Estimated by a model fitted to DFT

ML-r2SCAN+rVV10 gives YbHg(100) grown on NbP(001) a work of separation of 2.8 J/m².
ML-r2SCAN+rVV10 gives NbAu2(10-10) grown on Ag2GeO3(001) (remark: this method failed a lab check: work of separation) a work of separation of 3.5 J/m².